Machine-learned estimates follow: all values approximate what the named method would give, and none is a calculation or measurement. Some random noise has been added.

Estimated segregation energy (energy change on moving the dopant from inside the semiconductor to its most stable interface site) for one vanadium atom in an interstitial position at the buried interface of ZrSi2-covered SiGe(110) (remark: an idealized interface) (ML-estimated r2SCAN): about -2.46 eV.
For a system consisting of bulk hexagonal BN containing a single Fe interstitial and one Br atom in place of a host N atom as nearest neighbours, the ML-estimated HSE06 pair stabilization energy (energy saved by combining two neutral defects into a neutral complex) is 2.07 eV.
For the Ag(111)/VN(001) (rock salt structure) junction incorporating Mg at a coverage of 0.33 ML (remark: this method has passed no lab check, and failed one on pairs that react), ML-estimated r2SCAN+rVV10 gives the work of separation as 1.5 J/m2.
The neutral-pair binding energy (positive when the pair is more stable than its separate neutral parts) for the 1NN complex of the S_Ge substitutional defect with one O atom in an interstitial position in SiGe, according to ML-estimated HSE06, is 1.9 eV.
Within the ML-estimated HSE06 approximation, the binding energy for a vacancy left by a missing O atom next to one Cl atom in an interstitial position in rutile SnO2 (remark: all defects neutral) takes the value about 6.2 eV.
